According to ML-r2SCAN meta-GGA, CuPdSb2 (No. 164) has an absorption of a small sphere in water (700 to 1350 nm) of 2.6 μm²/μm³.
At the ML-r2SCAN meta-GGA level, Sc3CuZn3Ge2 (No. 189) shows an absorption of a small sphere in water (700 to 1350 nm) of 4.1 μm²/μm³.
At the ML-r²SCAN+rVV10 level, LiYBi2 (No. 129) shows an absorption of a small sphere in water (700 to 1350 nm) of 7.8 μm²/μm³.
At the ML-r2SCAN meta-GGA level, Ge4Al5Cu (No. 129) shows an absorption of a small sphere in water (700 to 1350 nm) of 3.2 μm²/μm³.
According to ML-r2SCAN meta-GGA, Hf6ZrNb (Amm2) has an absorption of a small sphere in water (700 to 1350 nm) of 4.1 μm²/μm³.
According to ML-r2SCAN meta-GGA, Y3RhIr2Au3 (P-62m) has an absorption of a small sphere in water (700 to 1350 nm) of 4.7 μm²/μm³.
At the ML-r2SCAN meta-GGA level, Ca3Ge3Si2 (No. 63) shows an absorption of a small sphere in water (700 to 1350 nm) of 7.7 μm²/μm³.
At the ML-r2SCAN meta-GGA level, Ca7La4Cu2Ni2Au4 (No. 11) shows an absorption of a small sphere in water (700 to 1350 nm) of 6.3 μm²/μm³.
According to ML-r2SCAN meta-GGA, MgCr4Ti5 (P4/mmm) has an absorption of a small sphere in water (700 to 1350 nm) of 4.9 μm²/μm³.
At the ML-r2SCAN meta-GGA level, Mg6Al5Cu (No. 65) shows an absorption of a small sphere in water (700 to 1350 nm) of 2.2 μm²/μm³.
According to ML-r2SCAN meta-GGA, TiTaMnRu (No. 123) has an absorption of a small sphere in water (700 to 1350 nm) of 2.4 μm²/μm³.
At the ML-r2SCAN meta-GGA level, Hf4TaPd3 (P4/mmm) shows an absorption of a small sphere in water (700 to 1350 nm) of 4.2 μm²/μm³.